Estimated by a model fitted to DFT

monoclinic ZrO2 (P21/c), complex of substitutional manganese on the zirconium sublattice and zinc in place of one zirconium atom by ML-estimated HSE06 (remark: shallow levels aren't counted) => location of ε(-1/-2) above the valence band edge 1.66 eV
wurtzite GaN, aluminum on the gallium site next to interstitial carbon by ML-HSE06 => Fermi-level-dependent binding energy at the valence band's top 0.16 eV
SiC (F-43m), zinc migration by the vacancy mechanism, 3C, on C's site, paired with a vacancy of C, charge -4 by ML-r2SCAN => long-range migration barrier 4.32 eV
α-Al2O3, 1NN complex of substitutional Ga on the Al site with a single P atom replacing O by ML-predicted HSE06 (remark: shallow levels aren't counted) => charge transition level (+3/+2) below the conduction band minimum 6.14 eV
o-HfO2 (Pca21), As on O's site next to N on O's site by surrogate HSE06 => stabilization energy of the pair in As_O(+3) + N_O(+3) → As_O–N_O(+6) 1.61 eV
elemental silicon (Fd-3m), vanadium hopping between interstitial positions, diamond-cubic, 1+ charge state by ML-estimated r2SCAN => migration barrier 1.18 eV
SiGe, ordered as zinc blende (the real alloy is random), P replacing a Ge atom beside Mg on the Si site by ML-predicted HSE06 (remark: shallow levels aren't counted) => thermodynamic 0/-1 level above the valence band 0.08 eV
α-quartz SiO2 (P3221), Na interstitial with one As atom in place of a host O atom as its nearest neighbour by ML-estimated HSE06 => energy released by the reaction As_O(0) + Na_i(+1) → As_O–Na_i(+1) 0.33 eV
TiO2, -1 state of interstitial H, rutile by surrogate HSE06 => migration barrier 0.7 eV
beta-Si3N4 (P63/m), nearest-neighbor pair of Sn in place of one Si atom and substitutional Ga on the Si sublattice by surrogate HSE06 (remark: shallow levels aren't counted) => 0/-1 level relative to the VBM 0.64 eV
h-BN (P63/mmc), Ga replacing a N atom beside a Be atom occupying a B site by ML-HSE06 (remark: shallow levels aren't counted) => charge transition level (+2/+1) below the conduction band minimum 4.79 eV
In0.5Ga0.5As, with In and Ga in alternate (001) planes (the real alloy is mostly random), Al on Ga's site next to As on In's site by estimated HSE06 (remark: shallow levels aren't counted) => transition level above valence band (+1/0) 0.56 eV